C48H26S2 (space group C2, #5) by ML-r2SCAN -> ε_elec from r2SCAN 3.74
Er2CuFe intermetallic (space group P4/mmm, #123) by ML-r2SCAN -> formation energy per atom -0.03 eV atom⁻¹
sodium platinum protactinium sulfide (NaPtPaS3) (space group Cmcm, #63), native Pt interstitial (Pt_i) by ML-DD-RSH-CAM (remark: further charges may be stable) -> (1+/0) donor level above the valence band 0.92 eV
SiGe(100) with a Pd3B overlayer by ML-r2SCAN -> interface energy -0.21 J/m²
junction between Si and Al0.4375Ga0.5625P0.5625Sb0.4375 (substrate: Ge(110)) by ML-HSE06 with spin–orbit coupling (remark: this method failed a lab check) -> valence band offset ΔEv (positive if lower in the second layer) -0.24 eV
Ca4GeSiO8 (space group P21/m, #11) by ML-r2SCAN, quasi-harmonic to first order -> average linear CTE at 300 K (r2SCAN) 11.0 ×10⁻⁶ K⁻¹
CaTm2FeRu (space group P-3m1) by ML-r2SCAN -> αV/3 at 300 K 10.5 ×10⁻⁶ K⁻¹
Al4SiPtSe2S8 (space group Imm2) by ML-r2SCAN -> high-frequency relative permittivity 6.26
Hf5WOs2 intermetallic (space group P3121, #152), (10-10) surface plane by ML-r2SCAN -> surface energy per unit area 2.23 J/m²
SrPtSi3O9 (space group P-6c2), Pt on Si's site, in the growth that favours it most by ML-r2SCAN with HSE06 band edges (remark: further charges may be stable) -> midgap formation energy 2.12 eV
C6H14CuN2O5 (space group C2/c, #15) by ML-r2SCAN -> hole effective mass mp* 23.0 m0
amorphous Sn36Ga22Se42 by ML-r2SCAN+rVV10 (remark: a learned potential made the glass) -> density 5.37 g cm⁻³
TaAgP2S6 (space group P2/c, #13) by ML-r2SCAN+rVV10 and PBEsol+U -> high-frequency relative permittivity 8.6
amorphous Y38Nb36La16Al10 oxide by ML-r2SCAN+rVV10 (remark: a learned potential made the glass) -> density 5.18 g cm⁻³
junction between PbTiO3 and KTa0.25Nb0.75O3 (substrate: KTa0.75Nb0.25O3(001)) by an ML model of a dielectric-dependent hybrid with spin–orbit coupling (remark: this method failed a lab check) -> valence band offset ΔEv (positive if lower in the second layer) 1.03 eV
ZnTe/In0.375Al0.625As0.9375P0.0625 on GaAs0.0625Sb0.9375(001) by ML-HSE06 with spin–orbit coupling (remark: this method failed a lab check) -> conduction band offset ΔEc (positive if lower in the first layer) -0.75 eV
hafnium tin phosphide (Hf4SnP) (space group I422, #97) by ML-r2SCAN -> bare plasma frequency ωpl 3.29 eV
Fm-3m SrO(100) on Fm-3m Rb2PbCl6(111) by ML-r2SCAN+rVV10 (remark: this method failed a lab check) -> work per unit area to separate the interface into two free surfaces 0.49 J/m²
junction between MgS0.25Se0.625Te0.125 and Al0.6875Ga0.3125As0.25Sb0.75 (substrate: InAs0.625P0.375(001)) by ML-HSE06 with spin–orbit coupling (remark: this method failed a lab check) -> valence band offset ΔEv (positive if lower in the second layer) -1.83 eV
stack with a mixed oxide of barium (50%) and scandium (50%) between amorphous SiO2 and amorphous HfO2 by ML-r2SCAN (remark: a learned potential made the glass; this method failed a lab check; the HfO2 is largely crystalline) -> Vth shift -0.869 V
YTa4In2PO17 (space group C2/c) by ML-r2SCAN (remark: without LO-TO splitting) -> highest-frequency Γ mode without LO–TO splitting 981 cm-1
CaF2(111) (Fm-3m) contacted by Nb2AlC(0001) (P63/mmc) by ML-r2SCAN+rVV10 with HSE06 band edges (remark: this method failed a lab check) -> Schottky barrier to the conduction band 2.56 eV
zinc chromium vanadium sulfide (ZnCrVS4) (space group Imma, #74) by ML-r2SCAN -> hole effective mass mp* 1.83 m0
RhZnAl2 intermetallic (space group Fm-3m, #225), neutral Zn vacancy (V_Zn), Zn-rich by ML-r2SCAN -> energy of formation -0.63 eV